# Predictions of a model fitted to DFT

ML-r2SCAN+U run on magnesium iridium oxide MgIr2O6 (space group P42/mnm) finished: d ln M/d ln V = 2.75
ML-r2SCAN run on Ni2Rh3Pt4 (space group C2/m) finished: d ln M/d ln V = 1.77
ML-r2SCAN run on GdInMn intermetallic (space group P-62m) finished: d ln M/d ln V = 0.14
ML-r2SCAN run on La4SnMn3 intermetallic (space group Cm) finished: d ln M/d ln V = 0.55
ML-r2SCAN run on Li7Fe2Co2Ni (space group P4/mmm) finished: d ln M/d ln V = 0.40
ML-r2SCAN run on FeNi2InC (space group P4/mmm) finished: d ln M/d ln V = 1.39
ML-r2SCAN run on MnCo5Ga6 (space group Immm) finished: d ln M/d ln V = 1.66
ML-r2SCAN run on iron cobalt nickel phosphide Fe2Co3NiP3 (space group P4/mmm) finished: d ln M/d ln V = 2.09
ML-r2SCAN run on MnIr5 (space group C2/m) finished: d ln M/d ln V = 1.13
ML-r2SCAN run on YHf2MgCu4Ag8Sn2 (space group P4/mmm) finished: d ln M/d ln V = 1.08
ML-r2SCAN run on thorium nickel mercury oxide Th3Ni4HgO6 (space group I4/mmm) finished: d ln M/d ln V = 1.47
ML-r2SCAN run on cobalt ruthenium aluminum silicide CoRuAlSi (space group F-43m) finished: d ln M/d ln V = 4.48
ML-r2SCAN run on cerium nickel boride Ce2NiB10 (space group Pbam) finished: d ln M/d ln V = 2.42
ML-r2SCAN+U run on RaLa3Cr3TiO12 (space group Pmmm) finished: d ln M/d ln V = 0.29
ML-r2SCAN run on lanthanum iron gallium nitride La2FeGaN (space group P4/mmm) finished: d ln M/d ln V = 0.85
ML-r2SCAN run on rubidium vanadium oxide RbV4O10 (space group C2/m) finished: d ln M/d ln V = 0.15
ML-r2SCAN run on Zr2FeCo2 intermetallic (space group Immm) finished: d ln M/d ln V = 1.33
ML-r2SCAN run on YCoRuIn intermetallic (space group F-43m) finished: d ln M/d ln V = 1.82
ML-r2SCAN+U run on strontium cobalt fluoride SrCoF5 (space group C2/c) finished: d ln M/d ln V = 0.05
ML-r2SCAN+U run on Ca4CrFeW2O12 (space group P21/c) finished: d ln M/d ln V = 0.19
ML-r2SCAN run on Rh2CrAl (space group Fm-3m) finished: d ln M/d ln V = 0.73
ML-r2SCAN+U run on magnesium chromium oxide MgCrO2 (space group Fd-3m) finished: d ln M/d ln V = 0.17
ML-r2SCAN run on BaTaNiS3 (space group Cmcm) finished: d ln M/d ln V = 2.40
ML-r2SCAN+U run on Sr4La2Si3Mo2O17 (space group P-1) finished: d ln M/d ln V = 0.15